In place of calculations or measurements, all entries below give a machine-learned model's estimate of what the named method would yield. Some random noise has been added.

Surrogate DFT-HSE06 | the Mg3V complex in diamond cubic Si (Fd-3m, no. 227) after capturing one N atom in an interstitial position (remark: all defects neutral) | incremental interstitial binding energy | about 3.9 eV
If you need the pair binding energy (neutral defects, positive if bound) for a Bi atom occupying a Ga lattice site neighboring an As atom occupying an O lattice site (Bi_Ga–As_O) in IGZO (P2/m, ordered mixed crystal), surrogate DFT-HSE06 gives 1.5 eV.
For the complex formed when the Cl_i defect joins the Bi2V complex in diamond-cubic germanium (Fd-3m), surrogate DFT-HSE06 gives the neutral-interstitial binding energy as 2.5 eV.
In surrogate DFT-r2SCAN, the interfacial segregation energy (energy at the preferred interface site, taking the semiconductor interior as zero) associated with the Cl_i defect at the junction of Zr5Si3 and Ge(110) (remark: an idealized interface) is about -4.4 eV.
Using surrogate r2SCAN+rVV10, we find that the relaxed adhesion energy (work per area to split the interface, minimized over which surface keeps the impurity) for the interface between Sn(100) and Ti-ended Ti5Si3(0001) containing B at a coverage of 0.88 ML (remark: this method has passed no lab check, and failed one on pairs that react) is about 1.7 J m-2.
Our surrogate DFT-r2SCAN estimate of the interfacial segregation energy for Ag at an interstitial site at the interface of Sc on Ge(110) (remark: an idealized interface) is -2.6 eV.
Turning to Al(001) bonded to MoSi2(001) with 3.3 atoms of C per square nanometre in between (remark: this method has passed no lab check, and failed one on pairs that react), the surrogate r2SCAN+rVV10 relaxed work of separation (impurity left on the energetically preferred surface) amounts to about 2.4 J m-2.
What does surrogate DFT-HSE06 give for the stepwise interstitial binding energy of the S interstitial added to a vacancy with four S on neighbouring lattice sites in Ge (remark: all defects neutral)? 2.00 eV.
The value we adopt for the surrogate DFT-HSE06 binding energy (positive if they attract) (between neutral defects) of a N–F defect pair (N_Si–F_Ge) in zinc-blende Si0.5Ge0.5 (atomically ordered alloy) is 1.94 eV.
The surrogate DFT-HSE06 functional places the E_bind for neutral defects (energy released on pairing) for silicon replacing selenium next to interstitial hydrogen in 2H-WSe2 at 2.2 eV.
For interstitial Co next to interstitial Ni in MgO (Fm-3m), the surrogate DFT-HSE06 pair binding energy (neutral pair from neutral constituents, positive = bound) is 2.62 eV.
The short answer is that the surrogate DFT-r2SCAN segregation energy (minimum dopant energy over interface sites minus its energy within the semiconductor) for the Zn interstitial at an interface site in the GdSi/SiGe(110) stack (remark: an idealized interface) is -3.28 eV.
